{"formula": "cubic InLu3O", "sg": "No. 221", "xc": "ML-r²SCAN", "predicted electronic band gap [eV]": 0.0}
{"formula": "a-Si0.5Y0.5O1.5P0.17/gallium nitride insulator-semiconductor interface", "xc": "ML-r2SCAN with hybrid band edges", "remark": "a learned potential made the glass; this method failed a lab check", "conduction-band offset ΔEc (barrier for electrons) [eV]": 2.9}
{"formula": "AlAs0.5Sb0.5/Al0.5625Ga0.4375As0.1875Sb0.8125 on GaAs0.25Sb0.75(110)", "xc": "ML-HSE06+SOC", "remark": "this method failed a lab check", "band offset VBM(AlAs0.5Sb0.5) − VBM(Al0.5625Ga0.4375As0.1875Sb0.8125) [eV]": -0.4}
{"formula": "orthorhombic Pb2BaSe3", "sg": "No. 71", "xc": "ML-r2SCAN+rVV10", "effective mass of electrons [m_0]": 0.27}